Properties predicted by machine learning for known or invented materials (not first-principles results).

ML-r2SCAN meta-GGA gives SrRhAgSb2 (space group P4/nmm) a plasma frequency of 4.05 eV.
ML-r2SCAN meta-GGA gives Nb5Ta4Fe (space group P4/mmm) a plasma frequency of 6.16 eV.
ML-r2SCAN meta-GGA gives Ca4Zn3Ga5 (space group Pm) a plasma frequency of 3.64 eV.
ML-r2SCAN meta-GGA gives CaCu5In2 (space group Immm) a plasma frequency of 6.10 eV.
ML-r2SCAN meta-GGA predicts that Ca2RhNi2 (space group Immm) has a plasma frequency of 3.77 eV.
ML-r2SCAN meta-GGA predicts that YRh3SiB (space group P-6m2) has a plasma frequency of 4.65 eV.
ML-r2SCAN meta-GGA gives Al4FeRe6Si9Ru2 (space group P4mm) a plasma frequency of 2.66 eV.
ML-r2SCAN meta-GGA gives LaAg4In8 (space group I4/mmm) a plasma frequency of 4.75 eV.
ML-r2SCAN meta-GGA gives SrMg2Ni3Pt (space group P-6m2) a plasma frequency of 3.54 eV.
ML-r2SCAN meta-GGA gives Ca4MgAg5 (space group P4/mmm) a plasma frequency of 5.85 eV.
ML-r2SCAN meta-GGA predicts that BaSc2Cd2 (space group I4/mmm) has a plasma frequency of 2.75 eV.
ML-r2SCAN+rVV10 gives BaIr2In3 (space group P6/mmm) a plasma frequency of 4.15 eV.